Estimates for ideal, clean interfaces

We ran ML-predicted r2SCAN+rVV10 on a film of cobalt monogermanide (001) [C2/m] on yttrium monoselenide (100) [Fm-3m] and found that its work of separation per unit area is 2.48 J/m2.
When Fm-3m ScS(100) on I41md NbP(001) is calculated with ML-predicted r2SCAN+rVV10, the work of separation per unit area is 2.24 J/m2.
We ran ML-predicted r2SCAN+rVV10 on a film of SmRh(100) [Pm-3m] on silver gallium telluride (110) [I-42d] (remark: this method failed a lab check: work of separation) and found that its work of separation per unit area is 2.21 J/m2.
We ran ML-predicted r2SCAN+rVV10 on bismuth(0001) on Al-terminated Ti2AlN(0001) (remark: this method has passed no lab check, and failed one on pairs that react) and found that its interface separation energy is 0.73 J/m2.
When Cmc21 Gd3GaO6(110) on P42/nmc HfO2(001) is calculated with ML-predicted r2SCAN+rVV10, the work of separation per unit area is 1.6 J/m2.
We ran ML-predicted r2SCAN+rVV10 on I4/mmm HfH2(101) on Pnma IrGe(001) and found that its work of separation per unit area is 3.15 J/m2.
When Pm-3m ThTe(110) on P-4m2 InGaP2(112) [zincblende (110)] is calculated with ML-predicted r2SCAN+rVV10 (remark: this method failed a lab check: work of separation), the work of separation per unit area is 1.58 J/m2.
When potassium(110) on rutile-structured titanium dioxide (100) is calculated with ML-predicted r2SCAN+rVV10 (remark: this method failed a lab check: a work of adhesion's change between two substrates), the interface separation energy is 1.06 J/m2.
We ran ML-predicted r2SCAN+rVV10 on a film of lanthanum(100) [Fm-3m] on magnesium fluoride (100) [P4_2/mnm] (remark: this method failed a lab check: work of separation) and found that its work of separation per unit area is 0.64 J/m2.
We ran ML-predicted r2SCAN+rVV10 on Fd-3m Ca2Nb2O7(110) on Fm-3m NaBr(110) and found that its work of separation per unit area is 0.36 J/m2.
We ran ML-predicted r2SCAN+rVV10 on a film of vanadium(100) [Im-3m] on tantalum nitride (11-20) [P-62m] and found that its work of separation per unit area is 5.27 J/m2.
When a film of tungsten carbide (11-20) [P-6m2] on V3B4(001) [Immm] is calculated with ML-predicted r2SCAN+rVV10, the work of separation per unit area is 5.63 J/m2.
We ran ML-predicted r2SCAN+rVV10 on La(111) on HfSiO4(100) (zircon structure) (remark: this method failed a lab check: a work of adhesion's change between two substrates) and found that its interface separation energy is 1.45 J/m2.
We ran ML-predicted r2SCAN+rVV10 on I4/mcm Zr2Ni(110) on P-31c Ti6O(10-10) and found that its work of separation per unit area is 4.16 J/m2.
When Cu3Au(111) on lithium gallate (100) is calculated with ML-predicted r2SCAN+rVV10 (remark: this method failed a lab check: a work of adhesion's change between two substrates), the interface separation energy is 1.55 J/m2.
We ran ML-predicted r2SCAN+rVV10 on a film of iron platinum (101) [P4/mmm] on calcium sulfate (100) [Cmcm] (remark: this method failed a lab check: work of separation) and found that its work of separation per unit area is 0.45 J/m2.
When a film of NdRhO3(001) [Pnma] on potassium tantalate (110) [Pm-3m] is calculated with ML-predicted r2SCAN+rVV10, the work of separation per unit area is 2.64 J/m2.
When Cmcm CaAg(111) on Fm-3m CaSe(100) is calculated with ML-predicted r2SCAN+rVV10 (remark: this method failed a lab check: work of separation), the work of separation per unit area is 0.59 J/m2.
When a film of PtSn(10-11) [P6_3/mmc] on scandium vanadate (100) [I4_1/amd] is calculated with ML-predicted r2SCAN+rVV10 (remark: this method failed a lab check: work of separation), the work of separation per unit area is 0.66 J/m2.
When a film of vanadium(110) [Im-3m] on CaPtO3(010) [Cmcm] is calculated with ML-predicted r2SCAN+rVV10 (remark: this method failed a lab check: work of separation), the work of separation per unit area is 6.45 J/m2.
When a film of molybdenum(111) [Im-3m] on ThCu2P2(10-11) [P-3m1] is calculated with ML-predicted r2SCAN+rVV10 (remark: this method failed a lab check: work of separation), the work of separation per unit area is 2.84 J/m2.
When Pnma Ni2Si(001) on P21/c MoO2(10-1) is calculated with ML-predicted r2SCAN+rVV10, the work of separation per unit area is 1.96 J/m2.
We ran ML-predicted r2SCAN+rVV10 on Pm-3n V3Ge(111) on P63/mmc Tl(10-10) and found that its work of separation per unit area is 2.11 J/m2.
When a film of copper(I) iodide (10-10) [P6_3mc] on potassium peroxide (111) [Cmce] is calculated with ML-predicted r2SCAN+rVV10, the work of separation per unit area is 0.3 J/m2.
We ran ML-predicted r2SCAN+rVV10 on Pm-3m Pd3Sn(110) on P4132 Mo3Al2C(110) and found that its work of separation per unit area is 4.17 J/m2.
We ran ML-predicted r2SCAN+rVV10 on a film of bismuth ruthenate (100) [Fd-3m] on PdCu3(100) [Pm-3m] and found that its work of separation per unit area is 1.74 J/m2.
We ran ML-predicted r2SCAN+rVV10 on a film of chromium(III) chloride (0001) [R-3] on cesium fluoride (100) [Fm-3m] and found that its work of separation per unit area is 0.18 J/m2.
We ran ML-predicted r2SCAN+rVV10 on a film of cobalt monoboride (001) [Pnma] on RbTmO2(0001) [R-3m] (remark: this method failed a lab check: work of separation) and found that its work of separation per unit area is 0.53 J/m2.
When a film of NdPt2(110) [Fd-3m] on TbMg(110) [Pm-3m] is calculated with ML-predicted r2SCAN+rVV10, the work of separation per unit area is 2.91 J/m2.
We ran ML-predicted r2SCAN+rVV10 on a film of Nb2Se(001) [C2/m] on diyttrium carbide (10-14) [R-3m] and found that its work of separation per unit area is 1.72 J/m2.
We ran ML-predicted r2SCAN+rVV10 on a film of copper(110) [Fm-3m] on hafnium diselenide (0001) [P-3m1] (remark: this method failed a lab check: work of separation) and found that its work of separation per unit area is 0.99 J/m2.
We ran ML-predicted r2SCAN+rVV10 on a film of NdRhO3(001) [Pnma] on calcium sulfide (100) [Fm-3m] and found that its work of separation per unit area is 0.98 J/m2.